Estimates, from a fitted model

For each compound: ML-estimated work function [eV]; ML-estimated Debye temperature θ_D [K]
Ga3Ce: 3.67 277